These calculated values have been blurred a little, so none is exact.

In the case of MgPd(110)/Si3Ge(112) [diamond structure (110)] (remark: this method failed a lab check: a barrier's change between two metals on one substrate), the φBn from approximate r²SCAN+rVV10 with HSE06 band edges is about 1.11 eV.
Checked the approximate r²SCAN with HSE06 band edges φBn for the ReB2/F-terminated diamond(110) interface (remark: this method failed its lab check) and got about 1.0 eV.
According to approximate r²SCAN+rVV10 with HSE06 band edges, the φBn for the ML WSe2/Ir(100) interface (remark: this method failed a lab check: a barrier's change between two contacts, against spectra) equals 0.91 eV.
Next is the C49-TiSi2/6H-SiC(0001) interface (remark: this method failed its lab check), where approximate r²SCAN with HSE06 band edges puts the φBn at about 1.7 eV.
As for the YGa2/diamond(001) interface (remark: this method failed its lab check), the φBn with approximate r²SCAN with HSE06 band edges comes out at 3.95 eV.
Property: φBn; system: the PdCu/AlN(0001) interface (remark: this method failed its lab check); approximate r²SCAN with HSE06 band edges value: about 2.58 eV.
Question: For the RuSb/H-terminated diamond(111) interface (remark: this method failed its lab check), what is the φBn in approximate r²SCAN with HSE06 band edges? Answer: 4.9 eV.
According to approximate r²SCAN+rVV10 with HSE06 band edges, the φBn for Cmcm ZrSi2(010) on Pbam PbZrO3(001) (remark: this method failed a lab check: a barrier's change between two metals on one substrate) equals 0.16 eV.
In approximate r²SCAN with HSE06 band edges, the φBn associated with the YGa/ZnTe(001) interface (remark: this method failed its lab check) is about 1.24 eV.
If you need the φBn for monolayer MoSi2N4 on Pb(100) (remark: this method failed a lab check: a barrier's change between two contacts, against spectra), approximate r²SCAN+rVV10 with HSE06 band edges gives 0.04 eV.
Modelling NbAs(001)/Rb2CaH4(001) (remark: this method failed a lab check: a barrier's change between two metals on one substrate) with approximate r²SCAN+rVV10 with HSE06 band edges, one finds that the φBn is 0.8 eV.
Within the approximate r²SCAN with HSE06 band edges approximation, the φBn for the ScRh3/4H-SiC(0001) interface (remark: this method failed its lab check) takes the value 1.30 eV.
In the case of La2O3(0001) with an Ir(001) overlayer, the φBn from approximate r²SCAN+rVV10 with HSE06 band edges is about 3.02 eV.
Going by approximate r²SCAN+rVV10 with HSE06 band edges, the φBn for R-3c Ti2O3(01-12) on F-43m GaP(110) (remark: this method failed a lab check: a barrier's change between two metals on one substrate) should be about 1.1 eV.
For baddeleyite-structured ZrO2(−111) with an Os(0001) overlayer, we find the approximate r²SCAN+rVV10 with HSE06 band edges φBn to be about 2.4 eV.
For reference, the approximate r²SCAN+rVV10 with HSE06 band edges φBn for monolayer MoSSe (Se side down) on Ti3C2Cl2 (remark: this method failed a lab check: a barrier's change between two contacts, against spectra) is 1.0 eV.
With approximate r²SCAN+rVV10 with HSE06 band edges, the φBn for the ML phosphorene/VS2 interface (remark: this method failed a lab check: a barrier's change between two contacts, against spectra) is about 0.8 eV.
